Compound & Symmetry & Case & Method & Remark & Result \\
\hline
BaSbO2Br & Cmcm & Te atom occupying a Sb lattice site (Te(Sb)) & ML-DD-RSH-CAM & further charges may be stable & transition level ε(0/+) measured from the VBM 3.35 eV \\
Ag2GaS3 & Imm2 & (120) surface & ML-r2SCAN+rVV10 & - & E_vac − E_F 5.88 eV \\
junction between Cd0.625Zn0.375Se and Cd0.375Zn0.625Se, strained to InP (001) & - & - & ML-HSE06 + SOC & this method failed a lab check & conduction band discontinuity ΔE_c (positive if higher in Zn0.625Cd0.375Se) 0.19 eV \\
(Mo,Li)O_x-inserted amorphous SiO2/HfO2 (inserted cations: 75% Mo, 25% Li) & - & - & ML-r2SCAN & a learned potential made the glass; this method failed a lab check; the HfO2 is largely crystalline & Vth change -0.570 V \\